Machine-learning estimates, not calculations

compound & theory & remark & work of separation W$_{sep}$ [J/m^2] \\
\hline
hexagonal WS$_2$(0001) deposited on calcium ferrite-type SrIn$_2$O$_4$(001) & ML-predicted r2SCAN+rVV10 & - & 0.5 \\
hexagonal NbAu$_2$(10$\bar{1}$0) deposited on apatite Ca$_5$P$_3$O$_{12}$F(0001) & ML-predicted r2SCAN+rVV10 & this method failed a lab check: work of separation & 1.2 \\
Fm-3m Mg2Sn(111) on P63mc PbI2(0001) & ML-predicted r2SCAN+rVV10 & - & 0.3 \\
P63/mmc Hf3Al3C5(0001) on Pm-3m NiAl(111) & ML-predicted r2SCAN+rVV10 & - & 3.3 \\
Pm-3m Ba3SnO(111) on R-3m Bi3Se4(0001) & ML-predicted r2SCAN+rVV10 & - & 1.5 \\
Cc Cu2GeS3(010) on F-43m GaSb(110) & ML-predicted r2SCAN+rVV10 & - & 0.7 \\
rhombohedral PtTe(0001) deposited on orthorhombic ScGe(001) & ML-predicted r2SCAN+rVV10 & - & 1.1 \\
B1 MgO(100) deposited on rhombohedral KHoS$_2$(10$\bar{1}$4) & ML-predicted r2SCAN+rVV10 & - & 0.6 \\